Surrogate-model predictions (not first-principles results).

compound	symmetry	case	method	remark	result
monoclinic Cr1 K1 P2 S7	#5	-	ML-DFT-HSE06	-	predicted band gap 3.15 eV
Mn6Fe	C2/m	-	ML-DFT-r2SCAN	-	predicted band gap 0.00 eV
Al(001) on Ca-ended CaTiO3(010) (orthorhombic perovskite structure)	-	-	ML-r2SCAN+rVV10	this method failed a lab check	work of separation 1.12 J/m²
monoclinic Ba2 Fe2 N5 Ta1	#4	-	ML-DFT-HSE06	-	predicted band gap 2.31 eV
MoB–c-BN (001) interface	-	-	ML-DFT-r2SCAN	-	interface energy 4.85 J/m²
monoclinic potassium lutetium diphosphate	#14	point defect Lu_i	ML-DFT-HSE06	further charges may be stable	transition level above valence band (0/-1) 5.94 eV
non-crystalline Si-Ti-O-N (cation ratio Si:Ti = 70:30, N/(N+O) = 0.36)	-	-	an ML model of a learned potential	-	density 3.00 g/cm³
tetragonal magnesium molybdate	#88	-	ML-DFT-HSE06	-	predicted band gap 4.47 eV
non-crystalline Ge-Sc-Nb-O-N (cation ratio Ge:Sc:Nb = 54:36:10, N/(N+O) = 0.14)	-	-	an ML model of a learned potential	-	density 4.04 g/cm³
hexagonal Ge1 Pd1 Sc1	#189	-	ML-r2SCAN+rVV10	-	plasma frequency 3.61 eV
Al0.5625Ga0.4375As0.625Sb0.375/GaSb0.8125As0.1875 heterojunction, coherently strained to (001)-oriented GaSb	-	-	ML-HSE06+SOC	this method failed a lab check	electron barrier from the first layer into the second -0.23 eV
Li–InP (110) interface	-	-	ML-DFT-r2SCAN	-	interface energy -3.06 J/m²
monolayer SnSe on Al(100)	-	-	ML-r2SCAN+rVV10	-	unrelaxed work of separation 0.59 J/m²
monoclinic Ca1 Cd1 Hf2 O6	#11	-	ML-DFT-r2SCAN	without LO-TO splitting	top optical phonon 784 cm⁻¹
Ge2VO6	C2/c	(110) surface	an ML model of the study of adsorption in HSE06+D4 (starting from r2SCAN's structures)	-	adsorption energy of S by HSE06+D4 0.33 eV
non-crystalline InSiOx (In:Si = 62:38)	-	-	ML-DFT-r2SCAN	a learned potential made the glass	static dielectric constant 11.0